Machine-learning estimates, not calculations

* hexagonal Sc2O2S (0001) with a rhombohedral LiPb (10-11) overlayer: ML-estimated r2SCAN+rVV10 (remark: this method failed a lab check: work of separation) work of separation per unit area 0.84 J/m^2
* Cmcm FeAl6(111) on P-62m Pd2Ge(10-10): ML-estimated r2SCAN+rVV10 work of separation per unit area 3.11 J/m^2
* orthorhombic PdSi (101) with a hexagonal TaB2 (0001) overlayer: ML-estimated r2SCAN+rVV10 work of separation per unit area 4.04 J/m^2
* cubic BaO (100) with an orthorhombic Ru4Si3 (001) overlayer: ML-estimated r2SCAN+rVV10 (remark: this method failed a lab check: work of separation) work of separation per unit area 1.71 J/m^2
* tetragonal TeO2 (100) with a cubic RbCl (100) overlayer: ML-estimated r2SCAN+rVV10 work of separation per unit area 0.35 J/m^2
* P63mc MoN(11-20) on R-3m Sb(0001): ML-estimated r2SCAN+rVV10 work of separation per unit area 1.41 J/m^2
* monoclinic TaSb2 (001) with a tetragonal W2B (101) overlayer: ML-estimated r2SCAN+rVV10 work of separation per unit area 4.11 J/m^2
* hexagonal MoS2 (0001) with a cubic Ir (110) overlayer: ML-estimated r2SCAN+rVV10 (remark: this method failed a lab check: work of separation) work of separation per unit area 2.04 J/m^2
* tetragonal Cr5B3 (001) with a cubic LuRh2 (100) overlayer: ML-estimated r2SCAN+rVV10 work of separation per unit area 4.66 J/m^2
* Pm-3m TiRe(111) on Pm-3m PdCu3(100): ML-estimated r2SCAN+rVV10 work of separation per unit area 4.01 J/m^2
* tetragonal HgCdTe2 (112) [zincblende (110)] with a cubic CaTe (100) overlayer: ML-estimated r2SCAN+rVV10 work of separation per unit area 0.25 J/m^2
* tetragonal MgF2 (100) with a face-centered cubic Th (111) overlayer: ML-estimated r2SCAN+rVV10 (remark: this method failed a lab check: work of separation) work of separation per unit area 0.7 J/m^2
* hexagonal Re (10-10) with a hexagonal MoP (0001) overlayer: ML-estimated r2SCAN+rVV10 work of separation per unit area 5.75 J/m^2
* cubic BAs (110) with an orthorhombic ZrGe2 (021) overlayer: ML-estimated r2SCAN+rVV10 (remark: this method failed a lab check: work of separation) work of separation per unit area 1.36 J/m^2
* Ir (001)–Ta2Si (112) (CuAl2 structure) interface: ML-estimated r2SCAN+rVV10 (remark: this method has passed no lab check, and failed one on pairs that react) interface separation energy 5.62 J/m^2
* orthorhombic LaOS (201) with a SiC (110) (F-43m) overlayer: ML-estimated r2SCAN+rVV10 work of separation per unit area 1.84 J/m^2